compound, symmetry, method, K_0 [GPa]
Sc4Ni5Mg, P4/mmm, ML-r²SCAN, 111
Sn5CaTe8, I-4, ML-r²SCAN+rVV10, 30.0
RbK3Ge2Te4S2, P1, ML-r²SCAN, 12.4
NbTiHf2O, P212121, ML-r²SCAN, 160
BeCu3Te4, Pm, ML-r²SCAN+rVV10, 58
Sn4CuS8, F-43m, ML-r²SCAN, 59
PtPdZr4Se8S4, P21/m, ML-r²SCAN+rVV10, 38.5
Ni(OsO2)2(PO4)2·12H2O, P-1, ML-r²SCAN+U+rVV10, 34.1
Y2CuSb4, P21/c, ML-r²SCAN, 65
Ga5Er3, Pnma, ML-r²SCAN, 79
Pb2SeBr2, I4122, ML-r²SCAN, 23.5
GaOsMo5Si, P4mm, ML-PBEsol, 262
AgScAs2H4O3, C2/c, ML-r²SCAN, 26.6
Hf2NiS4, P-3m1, ML-r²SCAN, 69
AlFe5Zr3, C2/m, ML-r²SCAN, 132
MgMn3S4, Pmn21, ML-r²SCAN+rVV10, 62
AsPO5, P-4m2, ML-r²SCAN, 155
AuCuO3, C2/c, ML-r²SCAN, 80
Ni2YGe2, I4/mmm, ML-r²SCAN+U, 128
ZnBe15O16, R3m, ML-r²SCAN, 219
antimony trisulfide (Sb2S3), R-3m, ML-r²SCAN+D4, 33.4
Fe3Co4Ni, Im-3m, ML-r²SCAN, 207
Hf6Mn4Cu2Si3Sn3, Pca21, ML-PBEsol, 153
CoNiO2, P4/mmm, ML-r²SCAN, 208